Surrogate-model predictions

P4/mmm Sr₂Nb₅O₉ (001) covered by P-6m2 MoP (10-11)
functional: estimated r2SCAN+rVV10
interfacial work of separation: 2.05 J m⁻²

Fm-3m TiN (100) covered by P6/mmm YSi₂ (10-10)
functional: estimated r2SCAN+rVV10
interfacial work of separation: 1.34 J m⁻²

P4/mbm Hf₃Si₂ (100) covered by Pnma Cr₃C₂ (001)
functional: estimated r2SCAN+rVV10
interfacial work of separation: 4.08 J m⁻²

P2₁ HfZrO₄ (10-2) [ferroelectric hafnia (210)] covered by Fm-3m Al (111)
functional: estimated r2SCAN+rVV10
remark: this method failed a lab check: work of separation
interfacial work of separation: 1.25 J m⁻²

P6₃mc CdS (0001)B covered by R-3m SnSb₂Te₄ (0001)
functional: estimated r2SCAN+rVV10
interfacial work of separation: 0.34 J m⁻²

Cmcm YSi(010) on Cmcm ScSi(001)
functional: estimated r2SCAN+rVV10
interfacial work of separation: 1.54 J m⁻²

P4/mmm FeNi (101) covered by P3₁12 V₆C₅ (0001)
functional: estimated r2SCAN+rVV10
interfacial work of separation: 5.03 J m⁻²

RuAl(110) on CeO2(111) (fluorite structure)
functional: estimated r2SCAN+rVV10
remark: this method failed a lab check: a work of adhesion's change between two substrates
interfacial work of separation: 2.02 J m⁻²

P-3m1 MgI₂ (01-11) covered by Pmn2₁ Cu₂HgSiS₄ (010)
functional: estimated r2SCAN+rVV10
interfacial work of separation: 0.3 J m⁻²

I-42m Cu₂ZnSiTe₄ (110) covered by Im-3m Fe (110)
functional: estimated r2SCAN+rVV10
remark: this method failed a lab check: work of separation
interfacial work of separation: 1.21 J m⁻²

Fm-3m LiH (100) covered by R-3m Ba₃Nb₂O₈ (01-12)
functional: estimated r2SCAN+rVV10
interfacial work of separation: 0.41 J m⁻²

Cmcm NiB (111) covered by I4/mcm CoSn₂ (101)
functional: estimated r2SCAN+rVV10
interfacial work of separation: 1.92 J m⁻²

I4₁md NbAs (001) covered by Fddd TiSi₂ (010)
functional: estimated r2SCAN+rVV10
interfacial work of separation: 3.89 J m⁻²

Cmc2₁ Sr₂Nb₂O₇ (010) covered by Fm-3m LaS (100)
functional: estimated r2SCAN+rVV10
remark: this method failed a lab check: work of separation
interfacial work of separation: 1.28 J m⁻²

P2₁3 PtAl (111) covered by Im-3m Na (111)
functional: estimated r2SCAN+rVV10
interfacial work of separation: 1.65 J m⁻²

I4/mmm HfH2(101) on C2/m Nb6C5(11-1)
functional: estimated r2SCAN+rVV10
interfacial work of separation: 3.21 J m⁻²

Fm-3m GeTe (111) covered by Fm-3m Co (100)
functional: estimated r2SCAN+rVV10
remark: this method failed a lab check: work of separation
interfacial work of separation: 2.18 J m⁻²

P2₁/m Nb₂Se₃ (10-1) covered by Fm-3m Cu (111)
functional: estimated r2SCAN+rVV10
interfacial work of separation: 1.3 J m⁻²

Pm-3n Mo3Ge(100) on Pm-3m ZrRu(110)
functional: estimated r2SCAN+rVV10
interfacial work of separation: 3.82 J m⁻²

I-42d MgSiAs₂ (101) covered by I4/mmm Ba₂SnO₄ (001)
functional: estimated r2SCAN+rVV10
interfacial work of separation: 0.84 J m⁻²

P6₃/mmc Ti (10-10) covered by I4₁md TaP (103)
functional: estimated r2SCAN+rVV10
interfacial work of separation: 4.16 J m⁻²

Pm-3m CsBr (110) covered by P-62m Pd₂Si (11-21)
functional: estimated r2SCAN+rVV10
remark: this method failed a lab check: work of separation
interfacial work of separation: 0.49 J m⁻²

F-43m CdSe (100) covered by Pna2₁ ZnCl₂ (010)
functional: estimated r2SCAN+rVV10
interfacial work of separation: 0.78 J m⁻²

Fm-3m PtSn2(111) on P63/mmc Ti3Al(10-10)
functional: estimated r2SCAN+rVV10
interfacial work of separation: 2.6 J m⁻²